{"compound": "crystalline Zr/HfSiO4 gate stack, with 7 interfacial O atoms per nm²", "method": "ML-r2SCAN", "remark": "a learned potential made the glass; this method failed a lab check", "effective work function of the metal on the dielectric [eV]": 3.92}
{"compound": "Co2K13", "space_group": "P-1", "system": "(11-2) surface", "method": "ML-r2SCAN", "E_ads of CO (r2SCAN) [eV]": -0.93}
{"compound": "film of fcc Pt(111) on rhombohedral Ba3Nb2O8(01-12)", "method": "ML-r2SCAN+rVV10", "remark": "this method failed a lab check", "work of separation W_sep [J/m^2]": 1.00}
{"compound": "cubic Bi2MgTe4", "space_group": "Fd-3m, no. 227", "system": "bismuth antisite on the tellurium site (Bi(Te)), in the growth regime where the defect forms most readily", "method": "ML-r2SCAN+rVV10 with HSE06 band edges", "remark": "further charges may be stable", "formation energy with the Fermi level at midgap [eV]": 0.92}
{"compound": "β-W", "system": "dilute Sn solute", "method": "ML-r2SCAN", "solution energy relative to the elemental solute [eV]": 1.64}
{"compound": "tetragonal AgZn2AlS4", "space_group": "I-42m, no. 121", "system": "substitutional lithium impurity at the zinc site (Li(Zn))", "method": "ML-r2SCAN with HSE06 band edges", "remark": "further charges may be stable", "(-/0) CTL above the VBM [eV]": 0.44}
{"compound": "orthorhombic Hf2MnH4C2N6", "space_group": "Ccc2, no. 37", "method": "ML-HSE06", "formation enthalpy [eV atom⁻¹]": -0.57}
{"compound": "Ho2Ge2O7", "space_group": "Fd-3m", "method": "ML-PBEsol", "bulk modulus B [GPa]": 216}
{"compound": "Al7GaP8", "space_group": "F-43m", "system": "Si on Ga's site", "method": "ML-r2SCAN+rVV10 with HSE06 band edges", "remark": "further charges may be stable", "(-/0) CTL above the VBM [eV]": 2.39}
{"compound": "rhombohedral MgCo2SbO6", "space_group": "R3, no. 146", "method": "ML-r2SCAN+U and HSE06", "high-frequency dielectric constant ε∞": 4.36}
{"compound": "InGaAs (56.25% In)/AlGaSb (6.25% Al) interface, (001) orientation, at the in-plane lattice constant of GaAs", "method": "ML-HSE06 + SOC", "remark": "this method failed a lab check", "valence band lineup (In0.5625Ga0.4375As measured from Al0.0625Ga0.9375Sb) [eV]": -0.90}
{"compound": "cubic LaCu2(110)", "space_group": "Fd-3m, no. 227", "method": "ML-r2SCAN", "electron work function [eV]": 2.99}
{"compound": "trigonal CaSb2O6", "space_group": "P-31m, no. 162", "system": "substitutional yttrium impurity at the calcium site (Y(Ca))", "method": "ML-HSE06", "remark": "further charges may be stable", "(0/+) CTL above the VBM [eV]": 4.70}
{"compound": "orthorhombic Cs2LaPd5Bi2", "space_group": "Cmcm, no. 63", "method": "ML-r2SCAN", "bulk modulus B [GPa]": 23.9}
{"compound": "tetragonal MnAlSi", "space_group": "I4mm, no. 107", "system": "hydrogen interstitial defect (H(i))", "method": "ML-r2SCAN with HSE06 band edges", "remark": "further charges may be stable", "(0/+) CTL above the VBM [eV]": 1.47}
{"compound": "hexagonal Ba4Pd3", "space_group": "P6/mmm, no. 191", "method": "ML-r2SCAN", "plasma frequency [eV]": 2.20}
{"compound": "amorphous SiO2/HfO2 with an oxide layer of Mo, at 10.9×10¹⁴ cations/cm²", "method": "ML-r2SCAN", "remark": "a learned potential made the glass; this method failed a lab check; the HfO2 is largely crystalline", "shift in threshold voltage [V]": -0.245}
{"compound": "Cs2Hg3AsCl6", "space_group": "Cc", "method": "ML-HSE06", "predicted band gap [eV]": 1.89}
{"compound": "Ni3Mo2O8(TeO3)", "space_group": "C2/m", "method": "ML-r2SCAN+U and HSE06", "static εr": 9.3}
{"compound": "Ti-doped Cu at 450 K", "method": "ML-r2SCAN", "intergranular segregation free energy [eV]": -0.46}
{"compound": "monoclinic SrPdV2O8", "space_group": "C2/m, no. 12", "method": "ML-r2SCAN", "static εr": 11.7}
{"compound": "glassy In0.55Ge0.31W0.14O1.865", "method": "ML-r2SCAN", "remark": "a learned potential made the glass", "static dielectric constant": 13.1}
{"compound": "film of tetragonal Ti4O5(001) on orthorhombic PdS2(001)", "method": "ML-r2SCAN+rVV10", "remark": "this method failed a lab check", "work of separation W_sep [J/m^2]": 1.61}
{"compound": "orthorhombic AlCrF5", "space_group": "Immm, no. 71", "method": "ML-r2SCAN+U", "bulk modulus B [GPa]": 101}
{"compound": "monoclinic Rb6LaCe4CrSe12", "space_group": "C2/m, no. 12", "method": "ML-r2SCAN+rVV10", "electron band mass [m0]": 13.4}
{"compound": "tetragonal Y2NbAl", "space_group": "P4/mmm, no. 123", "method": "ML-r2SCAN", "predicted band gap [eV]": 0.00}
{"compound": "amorphous Si76Al18Y6 oxynitride with 46% N", "method": "ML-r2SCAN", "remark": "a learned potential made the glass", "static dielectric constant": 7.7}
{"compound": "glassy Te0.56La0.16Ta0.15Bi0.13O1.93", "method": "ML-r2SCAN+rVV10", "remark": "a learned potential made the glass", "formation energy [eV atom⁻¹]": -1.90}
{"compound": "orthorhombic RaLa2O4", "space_group": "Cmcm, no. 63", "system": "evaluated at temperature T = 300 K", "method": "ML-r2SCAN", "lattice contribution to thermal conductivity in the isotopically pure limit [W/(m K)]": 2.97}
{"compound": "cubic Tl3AsS3(100)", "space_group": "P213, no. 198", "system": "from the bulk band edges", "method": "ML-HSE06", "VBM depth below vacuum [eV]": 5.21}
{"compound": "Al0.75Ga0.25N/In0.125Al0.75Ga0.125N on GaN(10−10)", "method": "ML-HSE06 + SOC", "remark": "this method failed a lab check", "valence band lineup (Al0.75Ga0.25N measured from In0.125Al0.75Ga0.125N) [eV]": -0.08}
{"compound": "amorphous SiO2/HfO2 stack with an oxide layer whose cations are 50% uranium and 50% zirconium", "method": "ML-r2SCAN", "remark": "a learned potential made the glass; this method failed a lab check; the HfO2 is largely crystalline", "shift in threshold voltage [V]": -0.174}